ML-HSE gives Al-Si-Ta-O-N glass (cation ratio Al:Si:Ta = 52:31:17, N/(N+O) = 0.4) (remark: a learned potential made the glass) an estimated E_g including tail states of 3.66 eV.